# Predictions of a model fitted to DFT

compound; functional; remark; effective metal work function [eV]
a-HfO2/Ca3Ti interface; ML-r2SCAN; "a learned potential made the glass; this method failed a lab check"; 3.26
crystalline MoNbC2 on amorphous ZrO2 with 7 O/nm² between them; ML-r2SCAN; "a learned potential made the glass; this method failed a lab check"; 4.32
a-ZrO2/MgPb interface; ML-r2SCAN; "a learned potential made the glass; this method failed a lab check"; 3.56
largely disordered AlZn on amorphous Al2O3; ML-r2SCAN; "a learned potential made the glass; this method failed a lab check"; 3.70